Read every value below as a machine-learned estimate of what the stated method would give, not as a calculation or measurement. Some random noise has been added.

According to surrogate r2SCAN, the work of separation for W5Si3-type Mo5Si3(101) coated with Ag(111), with O at 2/3 monolayer coverage at the boundary (remark: not checked against measurements) equals 0.5 J/m2.
We report the surrogate r2SCAN+rVV10 work of separation after relaxation for V-ended 211 MAX-type V2AlC(0001) covered first with C at 1 monolayer coverage and then with Sn(100) (remark: this method has passed no lab check, and failed one on pairs that react) as 1.8 J/m².
The surrogate r2SCAN result for the work of separation (relaxed, with the impurity staying on whichever surface gives the lower energy) of Cu(111) on Pd2Si(10-11) (Fe2P structure) with 1.2e15 atoms/cm² of C between them (remark: not checked against measurements) is 1.5 J/m2.
Within surrogate HSE06, the complex binding energy (sum of the two neutral formation energies minus that of the neutral pair) for germanium with Mg occupying one Ge site sitting right next to Zr at a site normally held by Ge comes to about 1.5 eV.
The table lists the surrogate HSE06 binding energy (separated minus paired, all defects neutral) for one S atom in an interstitial position directly beside one Ti atom in an interstitial position in germanium as about 1.4 eV.
The predicted pair binding energy (neutral charge states, negative if unbound) for the Co-on-Ge substitution immediately neighbouring the Cd_Si substitutional defect in SiGe (F-43m), using surrogate HSE06, is 0.2 eV.
Entry for F at an interstitial site where Re meets SiGe(001) (remark: an idealized interface): surrogate r2SCAN segregation energy (final minus initial energy as the dopant leaves the semiconductor interior for the best interface site) = -0.95 eV.
Q: What is the surrogate r2SCAN interface segregation energy (referenced to the dopant inside the semiconductor, negative if the best interface site attracts it) for an interstitial Cu atom at the interface of amorphous Si0.6Ca0.4O1.16N0.29 on SiGe(001) (remark: an idealized interface; a learned potential made the glass)? A: about -1.0 eV.
Surrogate r2SCAN+rVV10 predicts the work of separation for Au(111) on baddeleyite-type HfO2(-111) with C at a dose of 9.2e14 cm^-2 between them (remark: this method failed a lab check: a work of adhesion's change between two substrates) to be about 0.6 J/m².
Surrogate HSE06 | a pair of adjacent defects in bulk 2H-WSe2 comprising a single Na interstitial and a single Se vacancy (remark: all defects neutral) | defect-pair binding energy | 1.9 eV
According to surrogate r2SCAN, the segregation energy per dopant atom for a substitutional C atom at the Ge(111) face beneath a layer of Ni2Si (remark: an idealized interface) equals 0.0 eV.
For a system consisting of a defect pair in In0.5Ga0.5As, with In and Ga in alternate (001) planes (the real alloy is mostly random) with a single Cl atom replacing As next to the As monovacancy, the surrogate HSE06 binding energy (energy released when two neutral defects form a neutral pair) is 1.4 eV.
